Values estimated by a neural network for known or invented materials

ML-hybrid DFT (HSE06) predicts that CoGaO3 (#2) has a predicted band gap of 3.47 eV. ML-hybrid DFT (HSE06) predicts that Rb3Sc(PO4)2 (P-3m1) has a predicted band gap of 6.08 eV. ML-HSE06+D3 predicts that GaSBr (#36) has a predicted band gap of 3.74 eV. ML-hybrid DFT (HSE06) gives DyAlWO6 (#33) (remark: 4f levels left out) a predicted band gap of 4.79 eV. ML-G0W0 with spin-orbit coupling gives BeZnSn2Te6As8 (P-1) a predicted band gap of 0.96 eV. ML-hybrid DFT (HSE06) predicts that ZnIn2SnP4 (#82) has a predicted band gap of 1.48 eV. an ML model of an optimally tuned hybrid with spin-orbit coupling gives Ba2Ga2Te2Se3 (#164) a predicted band gap of 1.54 eV. ML-hybrid DFT (HSE06) predicts that TaZnPd2Rh (#123) has a predicted band gap of 0.00 eV. ML-hybrid DFT (HSE06) gives NaCa2ScO4 (#65) a predicted band gap of 5.44 eV. ML-hybrid DFT (HSE06) gives Al2SnSe (#33) a predicted band gap of 1.54 eV. ML-hybrid DFT (HSE06) predicts that Ga3Sc8IrO18 (#11) has a predicted band gap of 3.37 eV. ML-hybrid DFT (HSE06) gives Na4(BH4)3Br (#111) a predicted band gap of 7.21 eV.